We used a machine-learned model to estimate what the named method would give for every value below; these are not calculations or measurements. Some random noise has been added.

With the ML-estimated HSE06 functional, the sequential binding energy (energy with which the preformed neutral cluster holds one further neutral interstitial) for a cluster of one Sn substituted next to a vacancy in Ge (Fd-3m) after capturing a single Mn interstitial works out to about 3.11 eV.
We report the ML-estimated HSE06 binding energy of the added interstitial for the defect in Si (Fd-3m) made by adding the Al interstitial to a vacancy decorated with three Be on adjacent substitutional sites (remark: all defects neutral) as about 3.4 eV.
Density functional theory with ML-estimated HSE06 puts the pair dissociation energy (energy needed to split the neutral pair into isolated neutral defects) for the H_i defect next to a single Bi atom replacing Ge in Ge (Fd-3m) at 0.44 eV.
What does ML-estimated HSE06 give for the neutral-pair binding energy of Sc at an interstitial site with Ni at a site normally held by Si as its nearest neighbour in silicon? 1.9 eV.
